Estimates, from a fitted model

Table. ML-estimated CTE [10⁻⁶/K].
SrCo2O4: 9.4
ZrYAg: 11.4
Ca2Ni [Pa-3]: 21.6
Zr5Al2Si: 9.8
ZrP4O12 [P4/n]: 10.7
NaH3SeO5: 27.8
SrGd4FeSi4O16: 6.9
Sn2CS: 12.8